Estimates, from a fitted model

# ML-estimated conductivity effective mass of electrons [m_e]; ML-estimated thermal conductivity [W m⁻¹ K⁻¹]
As2Cd3P4Sn3 = 0.0500 3.78
Zn2.9Cd1.1Se4 = 0.132 3.78
Ca1.2325Mn0.2175In1.1Pb0.45O4 = 0.82 2.15
Cd1.45In1.1Sn0.423Pb0.027O4 = 0.192 3.66
Ga2Fe2.9Co0.1Si3 = 3.03 4.79
CsSe = 0.81 0.69
KB5.57Ga0.1 = 0.72 32.2
CGe = 0.376 536
Cr2O10S2W (C2/c) = 5.7 3.41
RuO4 = 2.84 3.62
Ag0.92Cu0.08Cl = 0.365 0.452
Ho2Ti2S6.63O0.37 = 0.71 0.93
Cd1.305Cu0.145In1.1Si0.45O4 = 0.288 3.23
Br6INaNd2 = 1.31 0.427
Mg1.8Cd0.2Si = 0.388 3.90
Eu3Ga2N4 = 0.280 5.00